The room-temperature ML-estimated highest optical mode frequency of ZnTeH₈C₄ (P2₁) is 3000 cm⁻¹.